# Predictions of a model fitted to DFT for possibly hypothetical materials (not calculations)

ML-r²SCAN and r²SCAN+rVV10 run on Ga2CaBa2P4 (space group C2/m) finished: ε(0) = 18.4
ML-r²SCAN and r²SCAN+rVV10 run on RuSb4Br2 (space group C2/m) finished: ε(0) = 16.2
ML-r2SCAN run on BeSeO4 (space group Pmn2_1) finished: ε(0) = 5.40
ML-r2SCAN run on SnZrPuCeBa5O12 (space group P1) finished: ε(0) = 30.8
ML-HSE06 run on BaBi6O20P4 (space group P-1) finished: ε(0) = 33.5
ML-r2SCAN run on La3MoN5 (space group I4/mcm) finished: ε(0) = 50.8
ML-PBEsol+U run on AlSr2SbO5 (space group P2_1/c) finished: ε(0) = 11.4
ML-r2SCAN run on SrAl2Si2O8 (space group P21/c) finished: ε(0) = 6.14
ML-r²SCANh run on VAlY2Ca3SrO10 (space group P2_1/c) finished: ε(0) = 17.7
ML-r²SCAN+U and HSE06 run on V6K3BO14 (space group P-1) finished: ε(0) = 10.1
ML-r2SCAN run on CdF2 (space group P4_2/mnm) finished: ε(0) = 6.8
ML-r²SCAN+U and HSE06 run on Al3FeCa2O8 (space group R-3m) finished: ε(0) = 11.1